Surrogate-model predictions for materials that may not exist (not first-principles results)

compound	space group	system	method	remark	ionization energy [eV]
Mg$_{2}$OSe	No. 59	(010) surface, from the bulk band edges	ML-r2SCAN	-	4.7
Si$_{3}$F$_{8}$	No. 14	(10$\bar{2}$) surface, from the bulk band edges	ML-r2SCAN+rVV10	-	7.7
Ba2HfF8	Cm	(010) surface, from the bulk band edges	ML-r2SCAN	-	8.7
BaAs$_{2}$Se$_{4}$	No. 166	(0001) surface, from the bulk band edges	ML-HSE06	-	5.6
ordered Na$_{0.5}$Li$_{0.5}$CeS$_{2}$	No. 74	(010) surface, from the bulk band edges	ML-HSE06	-	4.7
MoKO$_{2}$F$_{3}$	No. 44	(100) surface, from the bulk band edges	ML-r2SCAN	-	7.9
UNiBa$_{2}$O$_{6}$	No. 14	(001) surface, from the bulk band edges	ML-HSE06	-	4.3
InLiK$_{2}$P$_{2}$	No. 72	(010) surface, from the bulk band edges	ML-r2SCAN	-	2.1
SiS2	P42/nmc	(210) surface, from the bulk band edges	ML-r2SCAN	-	6.3
M-TaNdO$_{4}$	-	(11$\bar{1}$) surface, from the bulk band edges	ML-r2SCAN	4f levels left out	5.5
BiZrHo$_{2}$CaN$_{13}$	No. 139	(001) surface, from the bulk band edges	ML-HSE06	4f levels left out	5.2
Pr$_{3}$GeO$_{9}$P	No. 14	(100) surface, from the bulk band edges	ML-HSE06	4f levels left out	6.6
ZnMg$_{2}$S$_{3}$	No. 43	(010) surface, from the bulk band edges	ML-HSE06	-	7.1
Yb$_{2}$BaO$_{4}$	No. 62	(001) surface, from the bulk band edges	ML-r2SCAN	-	4.1
Mo$_{5}$P$_{7}$S$_{3}$O$_{24}$	No. 19	(301) surface, from the bulk band edges	ML-HSE06	-	6.3
CoMgP$_{4}$O$_{12}$	No. 15	(11$\bar{1}$) surface, from the bulk band edges	ML-r2SCAN+U	-	8.5
BiLa$_{3}$O$_{6}$	No. 73	(111) surface, from the bulk band edges	ML-HSE06	-	5.1
SnZnMn$_{2}$S$_{4}$	No. 187	(11$\bar{2}$2) surface, from the bulk band edges	ML-HSE06	-	5.4
CdBaF$_{4}$	No. 36	(110) surface, from the bulk band edges	ML-HSE06	-	8.0
Sr6ZnCr3Sb3O19	P4/mmm	(112) surface, from the bulk band edges	ML-r2SCAN+U	-	5.3
Mn$_{2}$Pb$_{7}$Si$_{6}$O$_{21}$	No. 2	($\bar{1}$11) surface, from the bulk band edges	ML-HSE06	-	5.8
AlScNiS$_{4}$	No. 91	(001) surface, from the bulk band edges	ML-r2SCAN+rVV10	-	6.0
Co2O3	P31c	(10-10) surface, from the bulk band edges	ML-r2SCAN	-	6.4
Ag$_{2}$Cu$_{5}$Na$_{5}$K$_{3}$P$_{5}$	No. 148	(10$\bar{1}$0) surface, from the bulk band edges	ML-HSE06	-	3.0
ScCdKBr$_{6}$	No. 163	(0001) surface, from the bulk band edges	ML-r2SCAN+rVV10	-	6.5
In$_{4}$Bi$_{3}$S$_{10}$	No. 2	(010) surface, from the bulk band edges	ML-r2SCAN	-	5.8
Mg$_{2}$SiO$_{4}$	No. 122	(110) surface, from the bulk band edges	ML-r2SCAN	-	8.4
Cs$_{3}$NdP$_{2}$O$_{8}$	No. 11	(10$\bar{1}$) surface, from the bulk band edges	ML-r2SCAN	4f levels left out	4.8
Mn$_{4}$MgO$_{5}$	No. 82	(001) surface, from the bulk band edges	ML-r2SCAN	-	4.4
C$_{7}$H$_{15}$N$_{3}$O$_{5}$	No. 4	(001) surface, from the bulk band edges	ML-r2SCAN	-	6.1
Ni$_{2}$SrO$_{3}$	No. 71	(011) surface, from the bulk band edges	ML-r2SCAN	-	2.6
ZnMg$_{2}$TeO$_{6}$	No. 146	(0001) surface, from the bulk band edges	ML-r2SCAN	-	6.8